Estimates, from a fitted model

For each compound: ML-estimated formation enthalpy [eV/at.]; ML-estimated volume per atom [Å³]
Li1.52In0.48: -0.24 18.5
Ta0.8Au0.2B1.92: -0.57 9.4
sodium manganate(VII): -1.36 14.1
GeNiZr2: -0.82 17.6
tetragonal GaTi (P4/mmm): -0.48 15.9
H2Hf3Se7: -1.12 23
AgF4In: -2.20 14.0
FeO6SSr2: -2.46 12.7